Properties predicted by machine learning (not calculations)

CoSi2(111)–monolayer PdS2 interface / ML-r2SCAN+rVV10 with HSE06 band edges (remark: this method failed a lab check) / φ_Bn 0.76 eV
monolayer MoSe2 on ZrSiSe / ML-r2SCAN+rVV10 with HSE06 band edges (remark: this method failed a lab check) / φ_Bn 1.19 eV
monolayer GaSe on Ru(11-20) / ML-r2SCAN+rVV10 with HSE06 band edges (remark: this method failed a lab check) / φ_Bn 1.04 eV
monolayer GaS on Ru(0001) / ML-r2SCAN+rVV10 with HSE06 band edges (remark: this method failed a lab check) / φ_Bn 0.82 eV
Sc(10-10)–monolayer HfS2 interface / ML-r2SCAN+rVV10 with HSE06 band edges (remark: this method failed a lab check) / φ_Bn 0.46 eV
Au(110)–monolayer PtS2 interface / ML-r2SCAN+rVV10 with HSE06 band edges (remark: this method failed a lab check) / φ_Bn 0.84 eV
VTe2–monolayer SnO interface / ML-r2SCAN+rVV10 with HSE06 band edges (remark: this method failed a lab check) / φ_Bn 2.52 eV
TaN(110)–monolayer MoSe2 interface / ML-r2SCAN+rVV10 with HSE06 band edges (remark: this method failed a lab check) / φ_Bn 0.57 eV
Sb(0001)–monolayer InSe interface / ML-r2SCAN+rVV10 with HSE06 band edges (remark: this method failed a lab check) / φ_Bn 0.39 eV
monolayer InSe on RuAl(110) / ML-r2SCAN+rVV10 with HSE06 band edges (remark: this method failed a lab check) / φ_Bn 0.84 eV
Ru(11-20)–monolayer HfSe2 interface / ML-r2SCAN+rVV10 with HSE06 band edges (remark: this method failed a lab check) / φ_Bn 0.40 eV
monolayer MoSi2N4 on V(110) / ML-r2SCAN+rVV10 with HSE06 band edges (remark: this method failed a lab check) / φ_Bn 0.06 eV
monolayer TiS3 on TiC(100) / ML-r2SCAN+rVV10 with HSE06 band edges (remark: this method failed a lab check) / φ_Bn 0.24 eV
graphite–monolayer BiOBr interface / ML-r2SCAN+rVV10 with HSE06 band edges (remark: this method failed a lab check) / φ_Bn -0.17 eV
Pt3Sn(111)–monolayer MoSi2N4 interface / ML-r2SCAN+rVV10 with HSE06 band edges (remark: this method failed a lab check) / φ_Bn 0.95 eV
Sb(01-12)–monolayer WSe2 interface / ML-r2SCAN+rVV10 with HSE06 band edges (remark: this method failed a lab check) / φ_Bn 0.75 eV
Ta(111)–monolayer HfSe2 interface / ML-r2SCAN+rVV10 with HSE06 band edges (remark: this method failed a lab check) / φ_Bn 0.29 eV
RuO2(110)–monolayer WSe2 interface / ML-r2SCAN+rVV10 with HSE06 band edges (remark: this method failed a lab check) / φ_Bn 1.63 eV
NiSi2(110)–monolayer GaS interface / ML-r2SCAN+rVV10 with HSE06 band edges (remark: this method failed a lab check) / φ_Bn 1.08 eV
AuAl2(111)–monolayer SnSe interface / ML-r2SCAN+rVV10 with HSE06 band edges (remark: this method failed a lab check) / φ_Bn 0.67 eV
Fe(110)–monolayer GaS interface / ML-r2SCAN+rVV10 with HSE06 band edges (remark: this method failed a lab check) / φ_Bn 0.74 eV
Ag(100)–monolayer BiOI interface / ML-r2SCAN+rVV10 with HSE06 band edges (remark: this method failed a lab check) / φ_Bn -0.57 eV
monolayer h-BN on TiN(100) / ML-r2SCAN+rVV10 with HSE06 band edges (remark: this method failed a lab check) / φ_Bn 1.30 eV
Hf(0001)–monolayer ZrNCl interface / ML-r2SCAN+rVV10 with HSE06 band edges (remark: this method failed a lab check) / φ_Bn -0.25 eV
WSi2(110)–monolayer WSe2 interface / ML-r2SCAN+rVV10 with HSE06 band edges (remark: this method failed a lab check) / φ_Bn 0.63 eV
monolayer MoTe2 on TiS2 / ML-r2SCAN+rVV10 with HSE06 band edges (remark: this method failed a lab check) / φ_Bn 1.42 eV
Pd(110)–monolayer SnO interface / ML-r2SCAN+rVV10 with HSE06 band edges (remark: this method failed a lab check) / φ_Bn 2.19 eV
CoSi2(111)–monolayer MoSi2N4 interface / ML-r2SCAN+rVV10 with HSE06 band edges (remark: this method failed a lab check) / φ_Bn 1.29 eV
Co(0001)–monolayer GaTe interface / ML-r2SCAN+rVV10 with HSE06 band edges (remark: this method failed a lab check) / φ_Bn 0.57 eV
CuZn(110)–monolayer PtSe2 interface / ML-r2SCAN+rVV10 with HSE06 band edges (remark: this method failed a lab check) / φ_Bn 0.89 eV
monolayer SnS2 on Ni(110) / ML-r2SCAN+rVV10 with HSE06 band edges (remark: this method failed a lab check) / φ_Bn 0.59 eV
monolayer WSSe (S side down) on Ta(111) / ML-r2SCAN+rVV10 with HSE06 band edges (remark: this method failed a lab check) / φ_Bn 0.69 eV